formula & space group & system & theory & lattice thermal diffusivity [mm²/s] \\
\hline
orthorhombic Cs$_2$PdS & Cmcm, no. 63 & evaluated at temperature T = 300 K & ML-r²SCAN+rVV10 & 0.73 \\
tetragonal LiTl$_2$AgSe$_4$ & I$\bar{4}$, no. 82 & evaluated at temperature T = 300 K & ML-DFT-r2SCAN & 0.92 \\
rhombohedral ZnAlAsS & R3m, no. 160 & evaluated at temperature T = 300 K & ML-DFT-r2SCAN & 10.3 \\
monoclinic Ra$_3$GaSi$_2$AsP$_9$ & Pm, no. 6 & evaluated at temperature T = 300 K & ML-r²SCAN+rVV10 & 1.09 \\
CaZnCuClO2 & P-1 & at 300 K & ML-DFT-r2SCAN & 1.07 \\
monoclinic ScTaO$_4$ & Cm, no. 8 & evaluated at temperature T = 300 K & ML-DFT-r2SCAN & 3.15 \\
Ho6CrO12 & R-3 & at 300 K & ML-DFT-r2SCAN & 1.10 \\
orthorhombic SrVO$_3$Cl & Pnma, no. 62 & evaluated at temperature T = 300 K & ML-DFT-r2SCAN & 1.16 \\
Sn(PH2)2Cl2 & C2/m & at 300 K & ML-r²SCAN+rVV10 & 1.01 \\
monoclinic RbBe$_2$(GaO$_3$)F$_2$ & P2$_1$, no. 4 & evaluated at temperature T = 300 K & ML-DFT-r2SCAN & 1.11 \\
tetragonal CdSnAs$_2$ & I$\bar{4}$2d, no. 122 & evaluated at temperature T = 300 K & ML-DFT-r2SCAN & 5.6 \\
monoclinic ZrH$_2$CP$_2$O$_6$ & C2/m, no. 12 & evaluated at temperature T = 300 K & ML-r²SCAN+U & 2.08 \\
monoclinic Ba$_4$TiGe$_3$O$_{12}$ & C2/m, no. 12 & evaluated at temperature T = 300 K & ML-DFT-r2SCAN & 1.03 \\
orthorhombic GaPO$_4$ & Cmcm, no. 63 & evaluated at temperature T = 300 K & ML-r²SCAN+U & 4.2 \\
K4ZnAs2 & R-3m & at 300 K & ML-r²SCAN+rVV10 & 1.19 \\
monoclinic Sc$_2$Ge$_2$O$_7$ & C2/m, no. 12 & evaluated at temperature T = 300 K & ML-DFT-r2SCAN & 2.52 \\